These calculated values have been blurred a little, so none is exact

Crystal & Space group & Case & Functional & Remark & Result \\
\hline
monoclinic HfO2 & - & sulfur-niobium pair (S_O–Nb_Hf) & approximate HSE06 & Nb_Hf–S_O(+7) may not be converged; a level of Nb_Hf–S_O may be missing & (+7/+5) thermodynamic transition level above the valence band edge 0.8 eV \\
cubic Y2O3 & Ia-3 & Ca on Y's site next to Ca on Y's site & approximate HSE06 & the host may rearrange around Ca_Y–Ca_Y(+1) & (+1/0) thermodynamic transition level above the valence band edge -0.22 eV \\
monoclinic Ga2O3 & - & silicon-nitrogen pair (Si_Ga–N_O) & approximate HSE06 & the host may rearrange around N_O–Si_Ga(+6); N_O–Si_Ga(+6) may not be converged & binding energy of the complex ((N_O–Si_Ga)[+6] from N_O[+4] + Si_Ga[+1] + h⁺, positive means attraction) -1.13 eV \\
cubic Sc2O3 & - & zirconium-silicon pair (Zr_Sc–Si_Sc) & approximate HSE06 & - & (-1/-2) thermodynamic transition level above the valence band edge 5.61 eV \\
diamond cubic Si & Fd-3m & chromium-carbon pair (Cr_i–C_Si) & approximate HSE06 & - & binding energy of the complex (neutral pair from neutral constituents, positive means attraction) 0.44 eV \\
cubic InP & F-43m & phosphorus-cadmium pair (P_In–Cd_In) & approximate HSE06 & - & binding energy of the complex (Fermi level at the valence band maximum, positive means attraction) 0.64 eV \\
cubic BAs & F-43m & As on B's site & approximate HSE06 & - & (+1/0) thermodynamic transition level above the valence band edge 1.62 eV \\
wurtzite AlN & - & nitrogen-gallium pair (N_i–Ga_Al) & approximate HSE06 & - & binding energy of the complex ((Ga_Al–N_i)[+3] from Ga_Al[0] + N_i[+3], positive means attraction) 0.05 eV \\
BN & F-43m & Be on B's site next to a vacancy of N & approximate HSE06 & Be_B–v_N(-2) has rearranged away from the named sites; v_N can rearrange into a lower defect & binding energy of the complex ((Be_B–V_N)[-2] from Be_B[-1] + V_N[-1], positive means attraction) -0.64 eV \\
wurtzite GaN & - & lithium-calcium pair (Li_i–Ca_Ga) & approximate HSE06 & - & binding energy of the complex (neutral pair from neutral constituents, positive means attraction) 3.38 eV \\
2H-MoS2 & P63/mmc & C on S's site next to C on S's site & approximate HSE06 & - & (0/-1) thermodynamic transition level above the valence band edge 0.43 eV \\
hexagonal La2O3 & P-3m1 & Si on La's site next to Zr on La's site & approximate HSE06 & the host may rearrange around Si_La–Zr_La(-2) & binding energy of the complex ((Si_La–Zr_La)[-2] from Si_La[-1] + Zr_La[-1], positive means attraction) 0.8 eV \\
Cu2O & Pn-3m & N on O's site next to a vacancy of O & approximate HSE06 & - & (0/-1) thermodynamic transition level above the valence band edge 0.31 eV \\
rhombohedral LaAlO3 & - & magnesium-calcium pair (Mg_Al–Ca_La) & approximate HSE06 & the host may rearrange around Ca_La–Mg_Al(+2) & binding energy of the complex (Fermi level at the valence band maximum, positive means attraction) 0.54 eV \\
θ-Al2O3 & C2/m & F on O's site next to interstitial H & approximate HSE06 & - & binding energy of the complex ((F_O–H_i)[0] from F_O[+1] + H_i[-1], positive means attraction) 0.76 eV \\
rutile TiO2 & P42/mnm & vacancy-mediated yttrium diffusion on the titanium sublattice, net charge -5 & approximate HSE06 & The guest and the vacancy have formal charges of one sign, so they may repel, and be kept together only by the definition & migration barrier along [0 0 1] 2.32 eV \\
beta-Si3N4 & - & vacancy-hafnium pair (V_Si–Hf_Si) & approximate HSE06 & the host may rearrange around Hf_Si–v_Si(-1); the host may rearrange around Hf_Si–v_Si(-2); Hf_Si–v_Si can rearrange into a lower defect & (-1/-2) thermodynamic transition level above the valence band edge 1.17 eV \\
α-quartz SiO2 & - & oxygen monovacancy & approximate HSE06 & - & (+2/0) thermodynamic transition level above the valence band edge 2.46 eV \\
InGaZnO4 & P2/m & Si on Ga's site next to Sn on In's site, an ordered alloy & approximate HSE06 & - & binding energy of the complex (Fermi level at the valence band maximum, positive means attraction) -0.81 eV \\
zinc-blende ZnSe & F-43m & argon interstitial migration, net charge 0 & approximate r2SCAN & - & energy barrier for three-dimensional migration 0.76 eV \\
HfSiO4 & I41/amd & Si on Hf's site next to a vacancy of Hf & approximate HSE06 & Si_Hf–v_Hf(-4) may not be converged; v_Hf(-4) may not be converged & binding energy of the complex (Fermi level at the conduction band minimum, positive means attraction) -0.53 eV \\
rutile GeO2 & P42/mnm & vacancy-mediated chlorine diffusion on the oxygen sublattice, singly positive & approximate r2SCAN & - & energy barrier for three-dimensional migration 4.64 eV \\
ordered ferroelectric HfZrO4 & Pc & germanium interstitial migration, net charge +4 & approximate r2SCAN & - & migration barrier along [1 0 0] 2.31 eV \\
BeO & P63mc & Ru migration by the interstitial mechanism, wurtzite, charge +1, unpaired electrons: 1 & approximate r2SCAN & - & 2D migration barrier in the (0 0 1) plane 0.94 eV \\
orthorhombic YF3 & Pnma & zirconium interstitial migration, net charge +4 & approximate r2SCAN & The lowest form's or the saddle's largest moves, in the smaller cell and then in HSE06, add up to over 0.8 Å, so HSE06's value is less sure & migration barrier along [0 1 0] 2.52 eV \\
zinc-blende GaP & F-43m & boron interstitial migration, singly positive & approximate HSE06 & - & energy barrier for three-dimensional migration 0.79 eV \\
CaF2 & Fm-3m & Br migration by the interstitial mechanism, fluorite-type, charge +1 & approximate r2SCAN & - & energy barrier for three-dimensional migration 1.09 eV \\
fluorite-type CoSi2 & Fm-3m & oxygen interstitial migration & approximate r2SCAN & - & energy barrier for three-dimensional migration 1.53 eV \\
3C-SiC & F-43m & vacancy-mediated selenium diffusion on the silicon sublattice, singly positive, unpaired electrons: 1 & approximate r2SCAN & - & energy barrier for three-dimensional migration 6.09 eV \\
monoclinic ZrO2 & P21/c & Sr on Zr's site next to interstitial H & approximate HSE06 & - & (-1/-3) thermodynamic transition level above the valence band edge 4.24 eV \\
rutile SnO2 & - & niobium-gallium pair (Nb_Sn–Ga_Sn) & approximate HSE06 & - & (+1/0) thermodynamic transition level above the valence band edge 0.08 eV \\
zinc-blende SiGe & - & vacancy-arsenic pair (V_Ge–As_Si), ordered alloy structure & approximate HSE06 & As_Si–v_Ge(-1) can rearrange into a lower defect; v_Ge(-2) can rearrange into a lower defect & binding energy of the complex ((As_Si–V_Ge)[-1] from As_Si[+1] + V_Ge[-2], positive means attraction) 1.53 eV \\